Machine-learning estimates, not calculations

When Fd-3m Pd<sub>13</sub>Te<sub>3</sub>(100) on top of P6<sub>3</sub>/mmc Be(10-11) is calculated with ML-estimated r2SCAN+rVV10, the W<sub>sep</sub> is 3.5 J/m².
When P213 PtAl(111) on R-3m Bi(0001) is calculated with ML-estimated r2SCAN+rVV10, the W<sub>sep</sub> is 1.6 J/m².
We ran ML-estimated r2SCAN+rVV10 on Pm-3m SrMg(111) on top of Pm-3n Nb<sub>3</sub>Pt(110) and found that its W<sub>sep</sub> is 2.9 J/m².
We ran ML-estimated r2SCAN+rVV10 on Fm-3m Cu(111) on top of P-3m1 MgAl<sub>2</sub>C<sub>2</sub>(0001) (remark: this method failed a lab check: work of separation) and found that its W<sub>sep</sub> is 2 J/m².
When Pm-3m ThTe(100) on top of F-43m BeTe(110) is calculated with ML-estimated r2SCAN+rVV10 (remark: this method failed a lab check: work of separation), the W<sub>sep</sub> is 2.1 J/m².
When P6/mmm YbSi2(11-20) on Fm-3m Cu(111) is calculated with ML-estimated r2SCAN+rVV10, the W<sub>sep</sub> is 2.3 J/m².
We ran ML-estimated r2SCAN+rVV10 on P4/mcc NbTe4(111) on Pm-3m ThTe(111) and found that its W<sub>sep</sub> is 2.6 J/m².
We ran ML-estimated r2SCAN+rVV10 on Fm-3m NaBr(110) on P4/nmm LaCuOS(102) and found that its W<sub>sep</sub> is 0.6 J/m².
We ran ML-estimated r2SCAN+rVV10 on I4/m Nb<sub>4</sub>N<sub>5</sub>(100) on top of P6<sub>3</sub>/mmc Os(10-11) and found that its W<sub>sep</sub> is 3.3 J/m².
When Pm-3m Pd<sub>3</sub>Sn(111) on top of P-6m2 TaN(10-10) is calculated with ML-estimated r2SCAN+rVV10, the W<sub>sep</sub> is 1.7 J/m².
When I4/mmm MoSi2(001) on Pa-3 PdSb2(110) is calculated with ML-estimated r2SCAN+rVV10, the W<sub>sep</sub> is 2.1 J/m².
We ran ML-estimated r2SCAN+rVV10 on I4/m Ti<sub>5</sub>Se<sub>4</sub>(110) on top of Fm-3m Pt(111) and found that its W<sub>sep</sub> is 2.5 J/m².
We ran ML-estimated r2SCAN+rVV10 on Cmcm ScGe(010) on top of R-3c Ni<sub>3</sub>C(01-12) and found that its W<sub>sep</sub> is 3.3 J/m².
We ran ML-estimated r2SCAN+rVV10 on the interface between Pt(001) and TiAl-terminated Ti<sub>3</sub>AlN(111) (remark: this method has passed no lab check, and failed one on pairs that react) and found that its W<sub>sep</sub> is 6 J/m².
When I41md TaP(001) on C2/m AlNbO4(20-1) is calculated with ML-estimated r2SCAN+rVV10 (remark: this method failed a lab check: work of separation), the W<sub>sep</sub> is 1.6 J/m².
We ran ML-estimated r2SCAN+rVV10 on Pm-3m TiIr<sub>3</sub>(111) on top of I4/mmm Sr<sub>2</sub>ZnN<sub>2</sub>(001) (remark: this method failed a lab check: work of separation) and found that its W<sub>sep</sub> is 1.2 J/m².
When P6<sub>3</sub>mc Ru<sub>7</sub>B<sub>3</sub>(0001) on top of Fm-3m CoSi<sub>2</sub>(111) is calculated with ML-estimated r2SCAN+rVV10, the W<sub>sep</sub> is 4.7 J/m².
When Fm-3m Mg<sub>2</sub>Sn(110) on top of F-43m YPtSb(100) is calculated with ML-estimated r2SCAN+rVV10, the W<sub>sep</sub> is 1.5 J/m².
When Pm-3m Fe<sub>4</sub>N(111) on top of Fd-3m PrMg<sub>2</sub>(111) is calculated with ML-estimated r2SCAN+rVV10, the W<sub>sep</sub> is 2.8 J/m².
We ran ML-estimated r2SCAN+rVV10 on Fm-3m Cu(100) on top of Pm-3m SrTiO<sub>3</sub>(110) (remark: this method failed a lab check: work of separation) and found that its W<sub>sep</sub> is 1.1 J/m².
When Fm-3m Au(111) on top of R-3m BaTiF<sub>6</sub>(11-20) is calculated with ML-estimated r2SCAN+rVV10 (remark: this method failed a lab check: work of separation), the W<sub>sep</sub> is 0.3 J/m².
We ran ML-estimated r2SCAN+rVV10 on I-42d AgGaTe<sub>2</sub>(101) on top of Pnma Sb<sub>2</sub>S<sub>3</sub>(100) and found that its W<sub>sep</sub> is 0.2 J/m².
We ran ML-estimated r2SCAN+rVV10 on P63/mmc Cr2AlC(10-10) on P63mc ZnS(10-10) (remark: this method failed a lab check: work of separation) and found that its W<sub>sep</sub> is 1.1 J/m².
When I4mm Pb<sub>2</sub>ZrTiO<sub>6</sub>(110) [perovskite (100)] on top of I4<sub>1</sub>/amd BaCu<sub>2</sub>O<sub>2</sub>(001) is calculated with ML-estimated r2SCAN+rVV10, the W<sub>sep</sub> is 2.4 J/m².
When Pna2<sub>1</sub> BiInO<sub>3</sub>(010) on top of R-3m NaErS<sub>2</sub>(10-14) is calculated with ML-estimated r2SCAN+rVV10, the W<sub>sep</sub> is 0.9 J/m².
When the interface between Sc(0001) and Ti-terminated Ti<sub>3</sub>AlC<sub>2</sub>(0001) is calculated with ML-estimated r2SCAN+rVV10 (remark: this method has passed no lab check, and failed one on pairs that react), the W<sub>sep</sub> is 3.1 J/m².
We ran ML-estimated r2SCAN+rVV10 on R-3m Ba<sub>3</sub>As<sub>2</sub>O<sub>8</sub>(01-12) on top of Fm-3m LiBr(100) and found that its W<sub>sep</sub> is 0.7 J/m².
When Fm-3m LaBi(100) on top of P6<sub>3</sub>/mmc InGaO<sub>3</sub>(10-12) is calculated with ML-estimated r2SCAN+rVV10 (remark: this method failed a lab check: work of separation), the W<sub>sep</sub> is 1.3 J/m².
When P6<sub>3</sub>/mmc Tb(10-10) on top of Pm-3m FeCo(110) is calculated with ML-estimated r2SCAN+rVV10, the W<sub>sep</sub> is 3.8 J/m².
We ran ML-estimated r2SCAN+rVV10 on I4/mmm Y<sub>2</sub>BiO<sub>2</sub>(103) on top of P2<sub>1</sub>/m ZrTe<sub>3</sub>(001) and found that its W<sub>sep</sub> is 0.8 J/m².
When Pm-3m HoRh(110) on top of Fm-3m KI(100) is calculated with ML-estimated r2SCAN+rVV10 (remark: this method failed a lab check: work of separation), the W<sub>sep</sub> is 0.5 J/m².
When the interface between Mo(110) and TaSi<sub>2</sub>(11−21) is calculated with ML-estimated r2SCAN+rVV10 (remark: this method has passed no lab check, and failed one on pairs that react), the W<sub>sep</sub> is 4.4 J/m².